| crystal | functional | remark | result |
|---|---|---|---|
| amorphous La41Si35Y24 oxide | ML-r2SCAN meta-GGA | a learned potential made the glass | predicted band gap including tail states 4.43 eV |
| amorphous Ge0.83Si0.17O2 | ML-r2SCAN meta-GGA | a learned potential made the glass | static dielectric constant 5.24 |